These calculated values have been blurred a little, so none is exact.

The unrelaxed work of separation W_sep obtained with approximate r²SCAN+rVV10 for the MoSe2 monolayer/TiN(100) interface is about 1.20 J/m^2.
What does approximate DFT-r2SCAN give for the unrelaxed work of separation of MgMn deposited on a-Al2O3 (remark: a learned potential made the glass)? 1.93 J/m^2.
In the approximate DFT-r2SCAN description of largely disordered CdZn deposited on a-HfO2, with 7 O/nm² at the interface (remark: a learned potential made the glass), the unrelaxed work of separation is about 3.05 J/m^2.
The short answer is that the approximate r²SCAN+rVV10 unrelaxed work of separation W_sep for the MoS2 monolayer/Mg(0001) interface is 0.32 J/m^2.
The approximate r²SCAN+rVV10 value of the unrelaxed work of separation W_sep for the WSSe monolayer (S side down)/Ru(11-20) interface is about 2.08 J/m^2.
Going by approximate r²SCAN+rVV10, the unrelaxed work of separation W_sep for the GaS monolayer/Pd(100) interface should be 1.10 J/m^2.
Applied to monolayer ZrNCl on Tl(10-10), approximate r²SCAN+rVV10 gives the unrelaxed work of separation W_sep as 0.13 J/m^2.
The unrelaxed work of separation for Pb3Bi deposited on a-SiO2 (remark: a learned potential made the glass), according to approximate DFT-r2SCAN, is 0.6 J/m^2.
Approximate r²SCAN+rVV10 unrelaxed work of separation W_sep for the MoSe2 monolayer/Ga(010) interface: about 0.44 J/m^2.
Using approximate DFT-r2SCAN, we find that the unrelaxed work of separation for crystalline Ti3ZrN4 deposited on a-Al2O3, with 2 O/nm² at the interface (remark: a learned potential made the glass) is 2.7 J/m^2.
Within approximate r²SCAN+rVV10, the unrelaxed work of separation W_sep for the WSi2N4 monolayer/MoSi2(110) interface comes to 0.19 J/m^2.
According to approximate DFT-r2SCAN, the unrelaxed work of separation for crystalline Ru3Ta deposited on a-ZrO2, with 2 O/nm² at the interface (remark: a learned potential made the glass) equals 2.4 J/m^2.
